README: all listed values are machine-learned estimates of what the stated method would give and should not be cited as calculations or measurements. Some random noise has been added.

The binding energy of the complex for neutral pair from neutral constituents (positive means attraction) that surrogate HSE06 hybrid DFT assigns to F on O's site next to interstitial Ag in tetragonal SrTiO3 (I4/mcm) is 0.4 eV.
The surrogate HSE06 hybrid DFT prediction for the binding energy (positive if they attract) (between neutral defects) of the (Si_O + Bᵢ) complex in monoclinic ZrO₂ is 1.6 eV.
Surrogate HSE06 hybrid DFT puts the binding energy for neutral defects (isolated defects minus complex) for a defect pair of a Sc interstitial and an Au interstitial (Sc_i–Au_i) in ceria (CeO2) (Fm-3m) at 2.38 eV.
For a complex of substitutional Be on the Zn site and substitutional Sb on the Se site in zincblende ZnSe, we find the surrogate HSE06 hybrid DFT E_b (energy cost of separating the pair) for neutral defects to be 0.5 eV.
Surrogate HSE06 hybrid DFT binding energy (positive if they attract) (between neutral defects) for a selenium-on-oxygen substitution next to an yttrium-on-germanium substitution in rutile GeO2 (P42/mnm, #136): -0.50 eV.
